Predictions of a model fitted to DFT for known or invented materials:

crystal	method	remark	valence offset (film less substrate) [eV]
Pm-3m RbHgF3(110) on Fd-3m Si(100), fit 3	ML-r²SCAN+rVV10 with HSE06 band edges	-	-1.63
P-3m1 SrMg2Bi2(10-11)/Fd-3m Ge(110) heterojunction	ML-r²SCAN+rVV10 with HSE06 band edges	-	0.07
Pnma LaFeO3(100)/Cmc21 HfGeTe4(010) heterojunction	ML-r²SCAN+rVV10 with HSE06 band edges	-	-2.06
Pm-3m CsBr(110) on R-3m KLaTe2(10-14)	ML-r²SCAN+rVV10 with HSE06 band edges	-	-2.28
Pnma PrScO3(101) on Fd-3m MgIn2S4(100)	ML-r²SCAN+rVV10 with HSE06 band edges	4f levels left out	-0.85
P63/mmc Li3P(10-10)/P63/mmc WSe2(0001) heterojunction	ML-r²SCAN+rVV10 with HSE06 band edges	-	0.80
R-3m KPrS2(10-11)/P63/mmc WSe2(0001) heterojunction	ML-r²SCAN+rVV10 with HSE06 band edges	4f levels left out	-0.54
R-3m YOF(0001) on F-43m AlP(110)	ML-r²SCAN+rVV10 with HSE06 band edges	-	-2.95
R-3m RbDyO2(0001)/I4/m Ba2CaWO6(112) heterojunction	ML-r²SCAN+rVV10 with HSE06 band edges	4f levels left out	3.34
R-3m Sb2Te3(0001)/I41/amd YVO4(100) heterojunction	ML-r²SCAN+rVV10 with HSE06 band edges	-	3.69
Pm-3m KZnF3(110)/Fm-3m MgSe(100) heterojunction	ML-r²SCAN+rVV10 with HSE06 band edges	-	-3.88
R-3m TlErS2(0001) on R-3c Al2O3(01-12)	ML-r²SCAN+rVV10 with HSE06 band edges	4f levels left out	3.93